Estimated by a model fitted to DFT

Crystal; Theory; Remark; Result
Bi (0001) (R-3m)/SnSb2Te4 (0001) (R-3m); ML-predicted r2SCAN+rVV10; this method failed a lab check: work of separation; ideal work of separation (W_sep) 0.4 J/m^2
Ta2AlC (0001) (P6_3/mmc)/FeAl6 (001) (Cmcm); ML-predicted r2SCAN+rVV10; -; ideal work of separation (W_sep) 4.25 J/m^2
LaRu2 (100) (Fd-3m)/MoC (10-10) (P-6m2); ML-predicted r2SCAN+rVV10; -; ideal work of separation (W_sep) 4 J/m^2
Pm-3m K3OI(100) on R-3m Sb2Te3(0001); ML-predicted r2SCAN+rVV10; -; ideal work of separation (W_sep) 0.65 J/m^2
YPt3 (111) (Pm-3m)/V5Si3 (101) (I4/mcm); ML-predicted r2SCAN+rVV10; -; ideal work of separation (W_sep) 3.89 J/m^2
PtO2 (010) (Pnnm)/KErTe2 (10-14) (R-3m); ML-predicted r2SCAN+rVV10; -; ideal work of separation (W_sep) 1.82 J/m^2
Pd3Sn (100) (Pm-3m)/Te (10-10) (P3_121); ML-predicted r2SCAN+rVV10; this method failed a lab check: work of separation; ideal work of separation (W_sep) 2.2 J/m^2
Fd-3m YIr2(111) on Pm-3m ZrRh3(111); ML-predicted r2SCAN+rVV10; -; ideal work of separation (W_sep) 4.4 J/m^2
Zn (0001) (P6_3/mmc)/TaAs2 (20-1) (C2/m); ML-predicted r2SCAN+rVV10; -; ideal work of separation (W_sep) 1.38 J/m^2
Sb (0001) (R-3m)/FeAl6 (001) (Cmcm); ML-predicted r2SCAN+rVV10; -; ideal work of separation (W_sep) 0.98 J/m^2
RhSi (100) (P2_13)/AuSn (10-11) (P6_3/mmc); ML-predicted r2SCAN+rVV10; -; ideal work of separation (W_sep) 1.8 J/m^2
Li3NbO4 (100) (I-43m)/LaOCl (001) (P4/nmm); ML-predicted r2SCAN+rVV10; -; ideal work of separation (W_sep) 0.31 J/m^2
AlPO4 (0001) (P3_121)/BaMg2Bi2 (0001) (P-3m1); ML-predicted r2SCAN+rVV10; -; ideal work of separation (W_sep) 1.77 J/m^2
I4/mmm VNi3(001) on I41md NbP(001); ML-predicted r2SCAN+rVV10; -; ideal work of separation (W_sep) 5.15 J/m^2
Co2Si (001) (Pnma)/LaCu2 (10-11) (P6/mmm); ML-predicted r2SCAN+rVV10; -; ideal work of separation (W_sep) 2.98 J/m^2
Ni2Si (100) (Pnma)/Tm2O2S (0001) (P-3m1); ML-predicted r2SCAN+rVV10; this method failed a lab check: work of separation; ideal work of separation (W_sep) 1.63 J/m^2
BeO (11-20) (P6_3mc)/YPtSb (110) (F-43m); ML-predicted r2SCAN+rVV10; -; ideal work of separation (W_sep) 0.63 J/m^2
GaN (110) (F-43m)/B2O3 (01-11) (P3_121); ML-predicted r2SCAN+rVV10; -; ideal work of separation (W_sep) 0.79 J/m^2
ThN (100) (Fm-3m)/PbTi3O7 (001) (P2_1/m); ML-predicted r2SCAN+rVV10; this method failed a lab check: work of separation; ideal work of separation (W_sep) 2.49 J/m^2
NiSb2 (010) (Pnnm)/Ir (110) (Fm-3m); ML-predicted r2SCAN+rVV10; -; ideal work of separation (W_sep) 3.44 J/m^2
Fm-3m TaC(100) on Pnma NdBO3(101); ML-predicted r2SCAN+rVV10; this method failed a lab check: work of separation; ideal work of separation (W_sep) 0.74 J/m^2
CdF2 (111) (Fm-3m)/NaF (100) (Fm-3m); ML-predicted r2SCAN+rVV10; -; ideal work of separation (W_sep) 0.46 J/m^2
K2S (110) (Fm-3m)/BiVO4 (010) (C2/c); ML-predicted r2SCAN+rVV10; -; ideal work of separation (W_sep) 0.74 J/m^2
Ti (10-11) (P6_3/mmc)/AlInP2 (100) (P-4m2) [zincblende (110)]; ML-predicted r2SCAN+rVV10; this method failed a lab check: work of separation; ideal work of separation (W_sep) 2.85 J/m^2
SrMg (111) (Pm-3m)/CoSn (20-21) (P6/mmm); ML-predicted r2SCAN+rVV10; -; ideal work of separation (W_sep) 1.91 J/m^2
Sn (100) (I4_1/amd)/ZrH2 (101) (I4/mmm); ML-predicted r2SCAN+rVV10; -; ideal work of separation (W_sep) 1.52 J/m^2
HfO2 (011) (Pbca)/CdP2 (110) (Pna2_1); ML-predicted r2SCAN+rVV10; -; ideal work of separation (W_sep) 1.19 J/m^2
C2/m TaAs2(10-1) on Cmcm BaPd(010); ML-predicted r2SCAN+rVV10; -; ideal work of separation (W_sep) 1.53 J/m^2
VN (100) (Fm-3m)/Pd7Se4 (100) (P2_12_12); ML-predicted r2SCAN+rVV10; -; ideal work of separation (W_sep) 1.6 J/m^2
Ti3Al (10-10) (P6_3/mmc)/CuAlTe2 (001) (I-42d); ML-predicted r2SCAN+rVV10; this method failed a lab check: work of separation; ideal work of separation (W_sep) 2.06 J/m^2
Pb (001) coating on HfSi2 (111) (C49 type); ML-predicted r2SCAN+rVV10; this method has passed no lab check, and failed one on pairs that react; separation work 1.14 J/m^2
CuPd(110) on NiSi2(110) (fluorite structure); ML-predicted r2SCAN+rVV10; this method has passed no lab check, and failed one on pairs that react; separation work 3.66 J/m^2